Q: What does an ML model of a dielectric-dependent hybrid+SOC give for a BaHf0.25Sn0.75O3/Sr0.5Pb0.5HfO3 heterostructure on BiScO3(001) (remark: this method failed a lab check)?
A: The band offset CBM(Sr0.5Pb0.5HfO3) − CBM(BaHf0.25Sn0.75O3) is 0.7 eV.

Task: estimate the ML-r²SCAN result for an amorphous SiO2/HfO2 stack with an oxide layer whose cations are 50% vanadium and 50% yttrium (remark: a learned potential made the glass; this method failed a lab check; the HfO2 is largely crystalline).
Answer: ΔVth -0.24 V

Q: What does ML-HSE give for a NiFe2Ca4Ge2S12(010) slab (space group Cmce) (from the bulk band edges)?
A: The ionization potential (IP) is 6.4 eV.

Task: estimate the ML-r²SCAN with HSE06's shift result for a-Si-Ti-O-N (cation ratio Si:Ti = 53:47, N/(N+O) = 0.19) (remark: a learned potential made the glass; this method failed a lab check).
Answer: estimated optical band gap Eg from the Tauc plot 3.7 eV